Ca10Ga2B5S3 in Cmcm | ML-r²SCAN+rVV10 | K0 53 GPa
interface between Co(0001) and Ti-ended CaTiO3(010) | ML-r²SCAN+rVV10 with HSE06 band edges | electron Schottky barrier 0.51 eV
Ni2Co2Mn3O10 in Pm, no. 6 | ML-r²SCAN+U (remark: without LO-TO splitting) | highest optical phonon frequency at Γ 680 cm^-1
Ag2FeS3 in Cc | ML-HSE06 hybrid DFT | predicted band gap 0.09 eV
Mn2Mg4La in I4mm, no. 107 | ML-r2SCAN meta-GGA | ΔHf 0.02 eV per atom
ZnIrPt2 in Amm2 | ML-r2SCAN meta-GGA | plasma frequency 4.97 eV
Pa2SrBa3O9 in P63, no. 173 | ML-HSE06 hybrid DFT | predicted band gap 5.27 eV
AgIr in P4/mmm, Ir and Ag on each other's sites, charge: 0 | ML-r2SCAN meta-GGA | total energy change on exchanging the positions of two nearby atoms 0.46 eV
Zr4Ni3Ir in Pmm2, (112) surface | an ML model of the study of adsorption in HSE06+D4 (starting from r²SCAN+rVV10's structures) | CO adsorption energy (HSE06+D4) -2.42 eV
NdRh3Si2 in P6/mmm | ML-r2SCAN meta-GGA | modulus of rigidity (G) 105 GPa
CaTi2V2N5 in C2/m | ML-r2SCAN meta-GGA | K0 223 GPa
CaTi4S2O10 in Pmma, temperature: 300 | ML-r2SCAN meta-GGA | Tr(κL)/3 of the isotopically pure material at room temperature (BTE, r2SCAN functional) 3.3 W m-1 K-1
MgCaS2 in R-3m, no. 166 | ML-optB86b-vdW | ΔHf -1.94 eV per atom
CdLiBSe3 in Cc, no. 9, Cd on the B site | ML-HSE06 hybrid DFT (remark: further charges may be stable) | ε(+/0) − Ev 0.53 eV
Fdd2 Au2O3(010) on I41/amd Mg2NF(101) | ML-r²SCAN+rVV10 with HSE06 band edges | VBO (Au2O3 relative to Mg2NF) -0.42 eV
Ba2GeSiP4 in Cmc21, no. 36, phosphorus–silicon anti-site defect pair, charge: 0 | ML-r²SCAN+rVV10 | total energy change on exchanging the positions of two nearby atoms 1.53 eV
Nb2CaK2O7 in I4/mmm, no. 139 | ML-r2SCAN meta-GGA | K0 103 GPa
CuC6Zn4N8H4 in P-1, no. 2 | ML-r²SCAN+rVV10 (remark: without LO-TO splitting) | highest optical phonon frequency at Γ 3360 cm^-1
Cd2GeS4 in I-42m | ML-r2SCAN meta-GGA | high-frequency dielectric constant ε∞ (r2SCAN) 5.15
Cs2SrP2O7 in P21/c | ML-r2SCAN meta-GGA | predicted band gap 5.56 eV
interface of In0.75Al0.25As with Al0.125Ga0.875As0.8125Sb0.1875 grown on GaAs(001) | ML-HSE06 + SOC (remark: this method failed a lab check) | CBO (Al0.125Ga0.875As0.8125Sb0.1875 relative to In0.75Al0.25As) 0.34 eV
MgGa2SiAs4 in I212121 | ML-r²SCAN+rVV10 | ΔHf -0.38 eV per atom
Np2PuRb13Se4SBr6 in P3m1, no. 156 | ML-r²SCAN+rVV10 | electron band mass 5.4 mₑ
Au6Pt6Ga5Hf3 in Imma, no. 74 | ML-r2SCAN meta-GGA | predicted band gap 0.00 eV
AgNdTe2 in P-421m, no. 113, H atom occupying a Te lattice site | ML-r²SCAN+rVV10 with HSE06 band edges (remark: further charges may be stable; 4f levels left out) | ε(+/0) − Ev 0.56 eV
magnesium monoiodide in R3m, no. 160 | ML-r²SCAN+rVV10 | modulus of rigidity (G) 6.1 GPa
interface of β-Al1.25In0.5Ga0.25O3 with β-Al1.5Ga0.5O3 grown on β-Al0.25In0.25Ga1.5O3(001) | an ML model of a dielectric-dependent hybrid + SOC (remark: this method failed a lab check) | CBO (β-Al1.5Ga0.5O3 relative to β-Al1.25In0.5Ga0.25O3) 0.71 eV
SnTiZrO6 in P42nm, no. 102 | ML-r2SCAN meta-GGA (remark: without LO-TO splitting) | highest optical phonon frequency at Γ 785 cm^-1
(HfO2)0.63(SiO2)0.26(ZnO)0.11 glass | ML-r2SCAN meta-GGA (remark: a learned potential made the glass) | static dielectric constant ε0 13.6
interface between TiNi2Ga and CdS(0001) | ML-r2SCAN meta-GGA | γ_int -0.17 J/m^2
ZnCoTiSb2 in Pmn21, no. 31, (110) facet | ML-r²SCAN+rVV10 | surface energy σ 1.10 J/m^2
defect chalcopyrite ZnIn2Te4(100)/orthorhombic BiVO4(010) heterojunction | ML-r²SCAN+rVV10 with HSE06 band edges | VBO (ZnIn2Te4 relative to BiVO4) 2.34 eV